{"formula": "amorphous Zn66Ge14Ga14Zr6 oxide", "xc": "ML-r2SCAN+rVV10", "remark": "a learned potential made the glass", "average nearest-neighbor bond length [angstrom]": 1.955}
{"formula": "H28N12P33Si27 glass (mass density 2.375 g cm⁻³)", "xc": "ML-r2SCAN+rVV10", "remark": "a learned potential made the glass", "average nearest-neighbor bond length [angstrom]": 2.085}
{"formula": "amorphous Al71Ti16Te13 oxide", "xc": "ML-r2SCAN+rVV10", "remark": "a learned potential made the glass", "average nearest-neighbor bond length [angstrom]": 1.854}
{"formula": "Ge18Se30Si52 glass", "xc": "ML-r2SCAN+rVV10", "remark": "a learned potential made the glass", "average nearest-neighbor bond length [angstrom]": 2.376}